Machine-learning estimates, not calculations

Crystal, Symmetry, System, Theory, Remark, Result
wurtzite GaN, P63mc, interstitial C next to interstitial K, ML-predicted HSE06, shallow levels aren't counted, (2+/+) level's depth below the conduction band minimum 1.9 eV
monoclinic hafnium oxide, "P2₁/c, #14", Lu–N complex (LuHf–NO), surrogate HSE06, shallow levels aren't counted, (3+/2+) level's depth below the conduction band minimum 4.17 eV
4H-silicon carbide, -, F–Cr complex (F_C–Crᵢ), ML-predicted HSE06, shallow levels aren't counted, (3+/2+) level's depth below the conduction band minimum 2.7 eV